These calculated values have been blurred a little, so none is exact.

Approximate r²SCAN+rVV10 work of interfacial separation for a SnS(100)/As₂Se₃(010) junction: about 0.2 J/m².
For a HfC(100)/Pd₂Si(0001) junction, approximate r²SCAN+rVV10 gives the work of interfacial separation as about 2.9 J/m².
Turning to a Rh(100)/CoS₂(100) junction, the approximate r²SCAN+rVV10 work of interfacial separation amounts to about 2.1 J/m².
For Fe(110) on PbO(001) (litharge structure) (remark: this method failed a lab check: a work of adhesion's change between two substrates), we find the approximate r²SCAN+rVV10 work of separation (WoS) to be about 0.7 J/m².
According to approximate r²SCAN+rVV10, the work of separation (WoS) for Al3Sc(111) on SiC(110) (zinc blende structure) (remark: this method failed its lab check) equals about 2.6 J/m².
The approximate r²SCAN+rVV10 data give the work of interfacial separation for a tetragonal GeO₂(100)/Ag₂SO₄(111) junction as 0.57 J/m².
